Properties predicted by machine learning

- Ca₁₀ZnO₁₀(OH)F (space group R3m, no. 160): ML-r2SCAN+rVV10 estimated band gap 3.87 eV
- Cr₁₀Cu₉Pd₂Rh₃ (space group Immm, no. 71): ML-DFT-r2SCAN estimated band gap 0.00 eV
- Bi₅PS₆ (space group C2/m, no. 12): ML-DFT-r2SCAN estimated band gap 0.57 eV
- Cu2Al2Te3S (space group C2): ML-r2SCAN+rVV10 estimated band gap 1.47 eV
- Ca₂Hf₂Mg₃Mo₇O₂₉ (space group P3̄m1, no. 164): ML-r2SCAN+U estimated band gap 0.03 eV
- Ir7Ge3 (space group P4/mmm): ML-DFT-r2SCAN estimated band gap 0.00 eV
- RhNbMo₂B₄ (space group Pm, no. 6): ML-DFT-PBEsol estimated band gap 0.00 eV
- RaSrCoH6O6 (space group I41/amd): ML-r2SCAN+U estimated band gap 3.52 eV